Read every value below as a machine-learned estimate of what the stated method would give, not as a calculation or measurement. Some random noise has been added.

Note on a vacancy left by a missing In atom in the first coordination shell of the W interstitial in InP: binding energy (drop in energy from two distant neutral defects to one neutral pair) with estimated HSE06 is 4.40 eV.
The short answer is that the estimated HSE06 binding energy (separated minus paired, all defects neutral) for the Sb_O substitutional defect next to a vacant O site in Y2O3 (Ia-3) is 3.75 eV.
The estimated HSE06 number for the neutral-pair binding energy (positive when the pair is more stable than its separate neutral parts) of the F-on-P substitution and a single Zn atom replacing Ga on neighbouring sites in GaP is 2.1 eV.
This section concerns one P atom in place of a host O atom with S substituting for O as its nearest neighbour in α-Al2O3, whose complex binding energy (sum of the two neutral formation energies minus that of the neutral pair) in estimated HSE06 is 0.8 eV.
Estimated HSE06 | Ni occupying one Cu site and Te occupying one O site on neighbouring sites in Cu2O (Pn-3m) | binding energy (separated minus paired, all defects neutral) | 0.15 eV
For the neutral complex binding energy for Ti on the Zr sublattice and interstitial B on neighbouring sites in ZrO2, the estimated HSE06 value is 1.68 eV.
What does estimated HSE06 give for the binding energy (energy released when two neutral defects form a neutral pair) of the H-on-Se substitution and an adsorbed Ti atom in adjacent positions in the monolayer MoSe2 lattice? 2.11 eV.
Within estimated HSE06, the neutral complex binding energy for interstitial Ag as a nearest neighbour of the Sb_O substitutional defect in cuprite Cu2O comes to about 2.1 eV.
Next is Sb substituting for O and Y at a site normally held by Al in adjacent positions in the rhombohedral LaAlO3 lattice, where estimated HSE06 puts the neutral complex binding energy at -0.75 eV.
[estimated HSE06] The pair binding energy (energy of the isolated neutral defects minus that of the neutral pair) for interstitial Li paired with Te on the S sublattice at nearest-neighbour distance in bulk 2H-WS2 is 0.26 eV.
Turning to Y occupying one In site next to substitutional Se on the P site in zinc-blende InP, the estimated HSE06 binding energy (energy released when two neutral defects form a neutral pair) amounts to about 0.7 eV.
In the estimated HSE06 description of an interstitial S atom captured by the O monovacancy in Hf0.5Zr0.5O2 in hafnia's polar orthorhombic form, with Hf and Zr in alternate (001) planes, the binding energy (separated minus paired, all defects neutral) is about 7.5 eV.
At the estimated HSE06 level, the association energy (energy released on pairing, with all species neutral) for the 1NN complex of an extra Na atom between lattice sites with Mg on the Hf sublattice in HfSiO4 (I41/amd) is 6.6 eV.
Turning to one Cl atom in place of a host C atom and an interstitial B atom in adjacent positions in the 4H-SiC lattice, the estimated HSE06 binding energy (separated minus paired, all defects neutral) amounts to 0.20 eV.
This section concerns the nearest-neighbour configuration of the Ru_i defect and the O_C substitutional defect in 4H-SiC, whose neutral-pair binding energy (positive when the pair is more stable than its separate neutral parts) in estimated HSE06 is 2.67 eV.
Entry for a defect pair in zinc-blende ZnSe with a vacant Se site next to Si on the Zn sublattice: estimated HSE06 neutral complex binding energy = 1.70 eV.
